Output of a DFT surrogate for materials that may not exist.

[ML-r²SCAN and HSE06] Ca₃FeO₄ (Pmmm): εs = 17
[ML-r²SCAN and r²SCAN+rVV10] Sb₂TeSe₂S₃ (P2₁/m): εs = 57
[ML-r2SCAN] Ba₁₃Lu₂In₆O₂₅ (P1): εs = 22
[ML-r2SCAN] RbLiRuF₆ (P312): εs = 5.5
[ML-HSEsol] CaAl2Te4 (I-4): εs = 10
[ML-r2SCAN] CaMgSrF₆ (R3̄): εs = 7
[ML-r²SCANh] RbAg₅Se₃ (P4/nbm): εs = 17
[ML-r2SCAN] Y3CuSiSe7 (P63): εs = 16
[ML-r2SCAN] GdYO₃ (P2₁/m): εs = 13
[ML-r2SCAN] sodium metastannate (Cmc2₁): εs = 6.1
[ML-r2SCAN] K₃Pb₂PaO₆ (P3̄m1): εs = 12
[ML-r2SCAN] Li₆Ga₃Ag₄B₃S₁₄ (P1̄): εs = 9
[ML-r2SCAN] Y₄Zr₁₀Se₂O₂₃ (Cm): εs = 24
[ML-r2SCAN] GdAgCr₂O₈ (P1̄): εs = 13
[ML-r2SCAN] Na8Ca15Cu4S21 (P1): εs = 12
[ML-r²SCAN and r²SCAN+rVV10] BaBe7Ag16Sn8Se32 (I222): εs = 12